Estimates, from a fitted model

For each compound: ML-estimated highest optical phonon frequency [cm⁻¹]; ML-estimated volume per atom V₀ [Å³ per atom]
LuN2, 1103 11.23
W0.97Mo0.03O2, 715 10.98
CaO7Si2Sr2, 1006 14.13
Eu3Tl2Se3O15, 848 14.60
Sm4Sb2PdO10, 698 14.52
NbAuSe2, 276 20.3
Pr2GeO5, 794 15.15
K3Ba2CuBr10, 212 33.7
AgBeAs, 423 15.49
Mg2FeF6, 551 11.36
GaZnS2, 383 20.7
Ba3V2NiO9, 880 14.05
CuS2O7, 1389 12.77
Mg2As0.37P1.63O7 [C2/m, no. 12], 1227 10.99
KTa(SiO3)3, 1161 14.25
Pr2WO6 [C2/c, no. 15], 848 14.02
K2NaFeF6, 532 14.45
Cd4Se3Cl2O18, 999 14.79
Ce2C2O5, 1376 13.51
Sr2TaBiO6, 781 14.78
CaIr0.1Pt0.9O3, 661 11.39
SrSn(SiO3)3, 1099 13.19
Mn0.8Co0.2O, 433 10.94
ClF, 644 20.0
Zr(CoO2)2, 710 11.24
MgV2O4.95S0.05, 1009 12.54
K5SiAs3, 458 31.1
CaFe4As2.92P0.08, 311 15.98
Hf0.99Zr0.01SiO4, 1018 10.74
MnPO3, 1107 11.83
Ca2Sm6C2O15, 1210 13.55
Tl2WO4, 870 19.34